Surrogate-model predictions

monoclinic HfO2 (space group P21/c), C on Hf's site next to Lu on Hf's site by ML-estimated DFT-HSE06 → binding energy (positive if they attract) (between neutral defects) 1.08 eV
4H-silicon carbide, ruthenium replacing carbon paired with the oxygen interstitial by estimated DFT-HSE06 → binding energy (positive if they attract) (Ru_C(+1) + O_i(0) → Ru_C–O_i(+1)) 1.82 eV